According to ML-r²SCAN+rVV10, Hg3GeS2F6 (P-3m1, no. 164) has an effective mass (holes) of 3.7 m_0. According to ML-r²SCAN+U, BiScCr2S6 (R3, no. 146) has an effective mass (holes) of 1.32 m_0. At the ML-r²SCAN+U+rVV10 level, RbCoPuCl6 (C2) shows an effective mass (holes) of 30.8 m_0. At the ML-DFT-r2SCAN level, AgCaUS4 (Imma) shows an effective mass (holes) of 2.86 m_0. According to ML-DFT-r2SCAN, Lu3RhO6 (P21/c) has an effective mass (holes) of 3.8 m_0. According to ML-r²SCAN+rVV10, Rb2LiBiCl6 (Fm-3m, no. 225) has an effective mass (holes) of 1.61 m_0. According to ML-r²SCAN+rVV10, Li2AgRhCl6 (Fm-3m, no. 225) has an effective mass (holes) of 2.33 m_0. According to ML-DFT-r2SCAN, K3Zn12P11 (I-4, no. 82) has an effective mass (holes) of 0.80 m_0. According to ML-DFT-r2SCAN, TlNbV2S8 (Pnma, no. 62) has an effective mass (holes) of 2.08 m_0. According to ML-DFT-r2SCAN, Na2Cu(CO3)2 (P2_1/c, no. 14) has an effective mass (holes) of 5.9 m_0. According to ML-r²SCAN+rVV10, InTe3 (P1) has an effective mass (holes) of 0.71 m_0. According to ML-r²SCAN+rVV10, La3NTe3 (P21/c) has an effective mass (holes) of 0.77 m_0. According to ML-DFT-r2SCAN, BaLaYPtO6 (P1, no. 1) has an effective mass (holes) of 3.3 m_0. At the ML-r²SCAN+rVV10 level, Bi3PTe6 (R3m, no. 160) shows an effective mass (holes) of 0.290 m_0. At the ML-DFT-r2SCAN level, In3NbO7 (C222_1, no. 20) shows an effective mass (holes) of 2.53 m_0. According to ML-r²SCAN+rVV10, La2GeTe4 (C2/m, no. 12) has an effective mass (holes) of 0.73 m_0. At the ML-r²SCAN+rVV10 level, K2ZnSiSe4 (Fddd, no. 70) shows an effective mass (holes) of 1.29 m_0. According to ML-r²SCAN+rVV10, SrUInGaCl8 (R-3, no. 148) has an effective mass (holes) of 4.2 m_0. According to ML-DFT-r2SCAN, BScNb2O8 (P1, no. 1) has an effective mass (holes) of 4.2 m_0. According to ML-DFT-r2SCAN, Sc20Cu9O40 (P-1) has an effective mass (holes) of 13.6 m_0. At the ML-r²SCAN+rVV10 level, Ga2SiS5 (P2_1, no. 4) shows an effective mass (holes) of 1.86 m_0. According to ML-r²SCAN+rVV10, Cs2TcBr4Cl2 (C2/m, no. 12) has an effective mass (holes) of 3.08 m_0. According to ML-r²SCAN+rVV10, (NH4)2Cu3(SbO3F)4 (P2_1/c, no. 14) has an effective mass (holes) of 10.7 m_0. According to ML-r²SCAN+U, Sc2V3Ga3Mo5As2O30 (P4_2nm, no. 102) has an effective mass (holes) of 14.8 m_0.